Rough figures, taken from calculations and perturbed at random

When the first-neighbour pair formed by substitutional S on the N site and Be at a site normally held by Al in wurtzite AlN is calculated with approximate HSE06, the ε(+1/0) measured down from the conduction band edge is 5.49 eV.